Neural-network predictions for real and hypothetical materials (not first-principles results)

Compound, Functional, Remark, Result
amorphous Se68Ta32 oxide, ML-hybrid DFT (HSE06), a learned potential made the glass, predicted band gap including tail states 4.2 eV
amorphous Ga18Se82 (at.%), ML-r2SCAN+D3, a learned potential made the glass, predicted E_gap (excl. tail states) 1.3 eV
amorphous Si0.82Mg0.18O1.39N0.29, ML-hybrid DFT (HSE06), a learned potential made the glass, predicted band gap including tail states 4.8 eV
amorphous Ge4As53Se43 (at.%), ML-r2SCAN+D3, a learned potential made the glass, predicted E_gap (excl. tail states) 1.6 eV
amorphous Ga39As61 (at.%), ML-hybrid DFT (HSE06), a learned potential made the glass, predicted E_gap (excl. tail states) 2.0 eV
amorphous Ta0.56Si0.26Sr0.18O1.05N0.7, ML-DFT (r2SCAN), a learned potential made the glass, predicted band gap including tail states 2.6 eV
amorphous Mg45Si37Sr18 oxynitride with 20% N, ML-hybrid DFT (HSE06), a learned potential made the glass, predicted band gap including tail states 4.0 eV
amorphous Ta92Al8 oxide, ML-DFT (r2SCAN), a learned potential made the glass, predicted band gap including tail states 3.6 eV
amorphous Ge13As39Se48 (at.%), ML-r2SCAN+D3, a learned potential made the glass, predicted E_gap (excl. tail states) 1.6 eV
amorphous As27S73 (at.%), ML-hybrid DFT (HSE06), a learned potential made the glass, predicted E_gap (excl. tail states) 2.8 eV
"amorphous Al2O3–SiO2–MgO–TiO2 (37.9 mol% Al2O3, 35.9 mol% SiO2, 16.6 mol% MgO, 9.7 mol% TiO2)", ML-DFT (r2SCAN), a learned potential made the glass, predicted band gap including tail states 3.3 eV
"amorphous SiO2–TiO2 (53 mol% SiO2, 47 mol% TiO2)", ML-DFT (r2SCAN), a learned potential made the glass, predicted band gap including tail states 3.2 eV
amorphous Se58Al42 oxide, ML-DFT (r2SCAN), a learned potential made the glass, predicted band gap including tail states 3.4 eV
amorphous Al52Si39Ti9 oxide, ML-DFT (r2SCAN), a learned potential made the glass, predicted band gap including tail states 3.2 eV
amorphous Ga0.85Ta0.15O0.82N0.55, ML-DFT (r2SCAN), a learned potential made the glass, predicted band gap including tail states 2.5 eV
amorphous As13Mg10Te58Se19, ML-hybrid DFT (HSE06), a learned potential made the glass, predicted E_gap (excl. tail states) 1.5 eV
amorphous Al49Y36Te15 oxide, ML-hybrid DFT (HSE06), a learned potential made the glass, predicted band gap including tail states 4.6 eV
"amorphous Ga2O3–Ta2O5–Al2O3 (67 mol% Ga2O3, 26 mol% Ta2O5, 7 mol% Al2O3)", ML-DFT (r2SCAN), a learned potential made the glass, predicted band gap including tail states 3.7 eV
amorphous Ga18As4Sb41S37 (at.%), ML-hybrid DFT (HSE06), a learned potential made the glass, predicted E_gap (excl. tail states) 1.6 eV
a-Sr20.8Si15.6Y6.9O44.7N11.9, ML-DFT (r2SCAN), a learned potential made the glass, predicted band gap including tail states 2.9 eV
amorphous Ge12Sb24Se64 (at.%), ML-r2SCAN+D3, a learned potential made the glass, predicted E_gap (excl. tail states) 1.6 eV
"amorphous SrO–SiO2–La2O3 (63.3 mol% SrO, 25.6 mol% SiO2, 11.1 mol% La2O3)", ML-hybrid DFT (HSE06), a learned potential made the glass, predicted band gap including tail states 4.7 eV
amorphous As70Al30 oxide, ML-hybrid DFT (HSE06), a learned potential made the glass, predicted band gap including tail states 4.7 eV
amorphous Sb71Ti29 oxynitride with 11% N, ML-DFT (r2SCAN), a learned potential made the glass, predicted band gap including tail states 2.3 eV